A fitted model's guesses (not first-principles results)

[ML-r2SCAN+U and HSE06] Ba5Mg5Ti15Cu3Pd2O45 in P3, #143: second-order elastic constant C13 = 82 GPa
[ML-r2SCAN+U] SrAsO3 in P21/m, at 300 K: lattice part of the thermal conductivity along c = 2.1 W m⁻¹ K⁻¹